## Ir₄Sc₂Sb₅ (Cm)
ML-DFT-r2SCAN results
cohesive energy including spin-orbit coupling: 4.8 eV/atom

## Zn₂Al₃Ti₅TaO₁₉ (C222₁), calculated at 300 K
ML-DFT-r2SCAN results
median phonon lifetime (heat-carrying modes): 13 ps

## Ce2Ag4TeSeS4 (Pmc21), (010) surface, from the bulk band edges
ML-r²SCAN+rVV10 results
EA: 5.2 eV

## GaAs0.8125Sb0.1875/Al0.4375Ga0.5625As on AlAs(001)
ML-HSE06+SOC results
estimated bandgap of Al₀.₄₃₇₅Ga₀.₅₆₂₅As: 1.9 eV